Approximate values from a learned model for materials that may not exist (not first-principles results).

With ML-r2SCAN meta-GGA, we obtain for C17H17NO3 (R3m) a high-frequency dielectric constant of 2.73.
Calculations on Cd3Te2S (Cc) with ML-r2SCAN meta-GGA yield a r2SCAN electronic dielectric constant of 7.01.